ML-r²SCAN+rVV10 with HSE06 band edges gives Mg(0001) on Sr-ended SrZrO3(101) (orthorhombic perovskite structure) an n-SBH of 1.09 eV. ML-r2SCAN meta-GGA predicts that Cr$_2$Sr$_3$O$_5$ (Immm, no. 71) has an α$_V$/3 at 300 K of 11.3 ×10⁻⁶ K⁻¹. ML-r2SCAN meta-GGA predicts that Zr4Ti13Ge3Mo4C6 (Imm2) has a B$_0$ of 176 GPa. ML-HSE06 hybrid DFT gives Cs$_2$Se$_2$O$_5$ (Cm, no. 8) a predicted energy band gap of 4.95 eV. ML-r²SCAN+rVV10 predicts that glassy Al$_2$Si$_5$Te$_{59}$Se$_{34}$ (remark: a learned potential made the glass) has a material density of 5.09 g/cc. ML-r2SCAN meta-GGA gives glassy 62.6Al$_2$O$_3$·37.4TiO$_2$ (remark: a learned potential made the glass) an E$_{form}$ of -3.10 eV/atom. ML-r2SCAN meta-GGA predicts that Ga$_4$Y$_3$Sr (P4/mmm, no. 123) has a predicted energy band gap of 0.00 eV. ML-r2SCAN meta-GGA predicts that the TiSi$_2$–c-BN (001) interface has an areal energy density of the interface of 3.05 J/m^2. an ML model of a dielectric-dependent hybrid with spin–orbit coupling gives the interface of LaLuO$_3$ with BaSn$_x$Ge$_{1-x}$O$_3$ (x = 0.5), coherently strained to (001)-oriented PrScO$_3$ (remark: this method failed a lab check) a valence band step from the second layer to the first layer of 0.64 eV. ML-r²SCAN+rVV10 with HSE06 band edges predicts that a $\mathrm{Cl_{S}}$ center in TiCa$_2$S$_4$ (Pnma, no. 62) (remark: further charges may be stable) has a (+/0) charge transition level above the VBM of 2.46 eV. ML-r2SCAN meta-GGA predicts that Nb$_8$LiO$_{14}$ (Pmc2$_1$, no. 26) has a ΔE$_f$ of -2.64 eV/atom. ML-r²SCAN+rVV10 with HSE06 band edges predicts that a $\mathrm{Va_{Cl}}$ center in ordered MgBr$_{0.5}$Cl$_{1.5}$ (R$\bar{3}$m, no. 166) (remark: further charges may be stable) has a (0/-) charge transition level above the VBM of 5.07 eV. ML-r²SCAN+rVV10 predicts that amorphous As44Si31Se25 (remark: a learned potential made the glass) has an E$_{form}$ of -0.07 eV/atom. ML-r²SCAN+rVV10 predicts that an A15 W (110)/L12 VRh$_3$ (111) junction (remark: this method failed a lab check) has an ideal work of separation (W$_{sep}$) of 5.60 J/m^2. ML-r²SCAN+rVV10 with HSE06 band edges predicts that As on Te's site in ZnGa4Sb4Te (R3m) (in the growth that favours it most) (remark: further charges may be stable) has a defect formation energy with E$_F$ halfway between the VBM and CBM of -0.17 eV. ML-HSE06 hybrid DFT gives C7H5N3OS (P21/c) a static ε$_r$ of 4.30.